ML estimates for known or invented materials (not simulated directly):

ML-r²SCAN gives monoclinic Ba₂MgO₇Si₂ (space group P2₁/c) a stiffness coefficient c11 of 132 GPa.

ML-r²SCAN predicts that tetragonal Co₆Ir₅Mg (space group I4̄) has a stiffness coefficient c11 of 354 GPa.

ML-r²SCAN gives cubic I₂SnYb (space group Fm3̄m) a stiffness coefficient c11 of 48 GPa.

ML-r²SCAN gives Co2ZnSn (space group P4/mmm) a stiffness coefficient c11 of 208 GPa.

ML-r²SCAN+rVV10 gives TiGeTe4 (space group Cmc21) a stiffness coefficient c11 of 72 GPa.

ML-r²SCAN predicts that tetragonal C₃Ge₂PSbTi₂W₃ (space group I4̄m2) has a stiffness coefficient c11 of 349 GPa.

ML-r²SCAN+U gives rhombohedral O₁₃SrTe₆ (space group R3̄) a stiffness coefficient c11 of 84 GPa.

ML-r²SCAN predicts that tetragonal HgMn₂O₄ (space group I4₁/amd) has a stiffness coefficient c11 of 232 GPa.